{"formula": "ordered Ge0.75Si0.25", "sg": "P-4m2", "case": "at 300 K", "xc": "ML-r2SCAN", "isotopically pure lattice thermal conductivity [W/m-K]": 69}
{"formula": "C", "sg": "P63/mmc", "case": "dilute N solute on C's site", "xc": "ML-r²SCAN+rVV10", "solution enthalpy referenced to the pure solute element [eV]": 1.02}
{"formula": "single-layer SnSe supported on HfTe2", "xc": "ML-r²SCAN+rVV10", "work of separation without relaxation [J/m²]": 0.33}
{"formula": "Mg6HfS8", "sg": "Fm-3m", "xc": "ML-r2SCAN", "static dielectric constant κ": 14.9}